Machine-learning estimates, not calculations

baddeleyite-type HfO2, nearest-neighbour configuration of C occupying one Hf site and a single K atom replacing Hf
functional: ML-predicted HSE06
remark: shallow levels aren't counted
ε(-5/-7) − E_V: 5.63 eV

A-type La2O3, interstitial vanadium atom paired with carbon replacing lanthanum
functional: estimated HSE06
remark: shallow levels aren't counted
trap level Et − Ev (3−/4−): 4.42 eV

θ-Al2O3, N on O's site next to Sn on Al's site
functional: ML-predicted HSE06
remark: shallow levels aren't counted
thermodynamic +1/0 level above the valence band: 1.48 eV

wurtzite AlN, first-neighbour pair formed by a single H interstitial and substitutional As on the N site
functional: ML-predicted HSE06
remark: shallow levels aren't counted
ε(+3/+2) − E_V: 0.26 eV